# ML estimates (not first-principles results)

With ML-r2SCAN with hybrid band edges, we obtain for a Pr₂Ti₂O₇/single-layer MoSe₂ gate stack (remark: a learned potential made the glass; this method failed a lab check; 4f levels left out) a CBO (Pr₂Ti₂O₇ minus MoSe₂) of 2.18 eV.
Calculations on amorphous Al0.6Si0.4O0.38N0.88 on GaAs with ML-r2SCAN with hybrid band edges (remark: a learned potential made the glass; this method failed a lab check) yield a CBO (Al₀.₆Si₀.₄O₀.₃₈N₀.₈₈ minus GaAs) of 1.92 eV.
Calculations on a Zn₀.₉Al₀.₁O₁.₀₅/Si₃Ge gate stack with ML-r2SCAN with hybrid band edges (remark: a learned potential made the glass; this method failed a lab check) yield a CBO (Zn₀.₉Al₀.₁O₁.₀₅ minus Si₃Ge) of -0.48 eV.
Calculations on an In₀.₅Ga₀.₅O₁.₀₉N₀.₂₇/4H-SiC gate stack with ML-r2SCAN with hybrid band edges (remark: a learned potential made the glass; this method failed a lab check) yield a CBO (In₀.₅Ga₀.₅O₁.₀₉N₀.₂₇ minus 4H-SiC) of -1.85 eV.